Learned estimates of DFT results for possibly hypothetical materials (not calculations).

With ML-r2SCAN+rVV10 with HSE06 band edges, we obtain for the RhTe₂/1L-PdS₂ junction (remark: this method failed a lab check) an electron barrier of 0.96 eV. Calculations on monolayer HfSe2 on Ni(111) with ML-r2SCAN+rVV10 with HSE06 band edges (remark: this method failed a lab check) yield an electron barrier of 0.23 eV.